Estimated by a model fitted to DFT

At the ML-predicted hybrid DFT (HSE06) level, N on O's site next to S on O's site in HfO2 (Pca21) (remark: shallow levels aren't counted) shows a transition level above valence band (-1/-3) of 5.99 eV.
At the ML-estimated hybrid DFT (HSE06) level, a Ca–Si defect pair (Ca_Al–Si_O) in α-Al2O3 (remark: shallow levels aren't counted) shows a transition level above valence band (+5/+3) of 2.27 eV.